| Compound | Theory | Remark | Static relative permittivity ε$_r$ |
|---|---|---|---|
| amorphous Co67Ti21Ga12 oxide | ML-r²SCAN | a learned potential made the glass | 16.0 |
| a-Hf$_{0.66}$Zr$_{0.22}$Y$_{0.12}$O$_{1.94}$ | ML-r²SCAN | a learned potential made the glass | 20.4 |
| a-Hf$_{0.69}$La$_{0.19}$Ti$_{0.12}$O$_{1.905}$ | ML-r²SCAN | a learned potential made the glass | 21.1 |
| a-As$_{63}$Ga$_7$In$_4$Se$_{26}$ | ML-r²SCAN | a learned potential made the glass | 16.0 |
| a-Hf$_{0.76}$Si$_{0.24}$O$_x$N$_y$ (N/(N+O) = 0.09) | ML-r²SCAN | a learned potential made the glass | 15.3 |
| amorphous B15Te85 | ML-r²SCAN | a learned potential made the glass | 28.5 |
| a-Sn$_{0.41}$In$_{0.34}$Ge$_{0.25}$O$_{1.83}$ | ML-r²SCAN | a learned potential made the glass | 13.7 |
| a-Si$_{0.53}$Al$_{0.24}$In$_{0.23}$O$_{1.765}$ | ML-r²SCAN | a learned potential made the glass | 7.02 |
| Cu$_{71}$W$_{29}$ amorphous alloy (density 2.577 g/cm³) | ML-r²SCAN | a learned potential made the glass | 17.6 |
| a-As$_{13}$Ge$_{16}$In$_{11}$Te$_{60}$ | ML-r²SCAN | a learned potential made the glass | 24.5 |
| a-In$_{0.6}$Zr$_{0.23}$Ta$_{0.17}$O$_{1.785}$ | ML-r²SCAN | a learned potential made the glass | 19.1 |
| a-Al$_{0.66}$In$_{0.16}$Sn$_{0.1}$Mg$_{0.08}$O$_{1.51}$ | ML-r²SCAN | a learned potential made the glass | 10.5 |
| amorphous Zn75Sn14In11 oxide | ML-r²SCAN | a learned potential made the glass | 13.8 |
| a-La$_{0.87}$Ba$_{0.13}$O$_x$N$_y$ (N/(N+O) = 0.13) | ML-r²SCAN | a learned potential made the glass | 25.3 |
| a-In$_{0.63}$Ga$_{0.33}$Sn$_{0.04}$O$_{1.52}$ | ML-r²SCAN | a learned potential made the glass | 14.8 |
| amorphous Ti71Hf15Sr10Ta4 oxide | ML-r²SCAN | a learned potential made the glass | 25.8 |
| a-Si$_{0.41}$P$_{0.27}$La$_{0.19}$Zr$_{0.13}$O$_{2.04}$ | ML-r²SCAN | a learned potential made the glass | 8.6 |
| amorphous Al88Hf12 oxide | ML-r²SCAN | a learned potential made the glass | 9.8 |
| a-B$_{53}$H$_{20}$Ni$_{14}$Y$_{13}$ (density 2.484 g/cm³) | ML-r²SCAN | a learned potential made the glass | 16.1 |
| a-B$_{0.61}$Si$_{0.2}$Na$_{0.19}$O$_{1.41}$ | ML-r²SCAN | a learned potential made the glass | 4.63 |
| amorphous B55Fe45 oxynitride with 41% N | ML-r²SCAN | a learned potential made the glass | 9.2 |
| a-Hf$_{0.9}$Al$_{0.1}$O$_x$N$_y$ (N/(N+O) = 0.49) | ML-r²SCAN | a learned potential made the glass | 23.6 |
| a-Si$_{0.51}$Ca$_{0.39}$B$_{0.1}$O$_x$N$_y$ (N/(N+O) = 0.17) | ML-r²SCAN | a learned potential made the glass | 8.6 |
| a-Ti$_{0.37}$Ge$_{0.34}$La$_{0.29}$O$_{1.855}$ | ML-r²SCAN | a learned potential made the glass | 18.0 |